Hf2Al2Ni3B3 in P-1; ML-r2SCAN; estimated band gap 0.00 eV
TiCu$_{2}$Al/Ge(100) metal-semiconductor junction; ML-r2SCAN; interface energy 0.92 J/m²
a-Y$_{0.7}$La$_{0.3}$O$_{1.5}$ gate dielectric on GaN; ML-r2SCAN with hybrid band edges (remark: a learned potential made the glass; this method failed a lab check); electron barrier 1.52 eV
ScAu/ZnSe(110) metal-semiconductor junction; ML-r2SCAN; interface energy -0.56 J/m²
AcWN3 in R3; ML-LDA; shear modulus 69 GPa
tetragonal NbAs(103)/cubic GaN(110) interface, coincidence cell 3; ML-r2SCAN+rVV10 (remark: this method failed a lab check); work of separation 1.35 J/m²
Ba$_{0.5}$Ca$_{0.5}$HfO$_{3}$/KNb$_{0.5}$Sb$_{0.5}$O$_{3}$ interface, strained to LSAT (001); an ML model of a dielectric-dependent hybrid + SOC (remark: this method failed a lab check); hole barrier from the first layer into the second 0.33 eV
amorphous Ge22Ga17Se19Te42; ML-r2SCAN+D3 (remark: a learned potential made the glass); formation energy -0.16 eV/atom